Predictions of a model fitted to DFT for known or invented materials:

ML-r2SCAN+rVV10 run on 1L WSSe (Se side down) supported on Al (100) finished: unrelaxed work of separation = 0.37 J/m²
ML-r2SCAN+rVV10 run on 1L ZrNCl supported on TaSe₂ finished: unrelaxed work of separation = 0.23 J/m²
ML-r2SCAN+rVV10 run on 1L MoS₂ supported on Rh (100) finished: unrelaxed work of separation = 1.91 J/m²
ML-r2SCAN+rVV10 run on 1L MoS₂ supported on Bi (0001) finished: unrelaxed work of separation = 0.30 J/m²
ML-r2SCAN+rVV10 run on monolayer Sb2Te3 on Pd(110) finished: unrelaxed work of separation = 2.59 J/m²
ML-r2SCAN+rVV10 run on 1L phosphorene supported on 1T-TaS₂ finished: unrelaxed work of separation = 0.31 J/m²
ML-r2SCAN+rVV10 run on 1L Bi₂Se₃ supported on Au (111) finished: unrelaxed work of separation = 0.64 J/m²
ML-r2SCAN+rVV10 run on monolayer MoSSe (Se side down) on RhTe2 finished: unrelaxed work of separation = 0.32 J/m²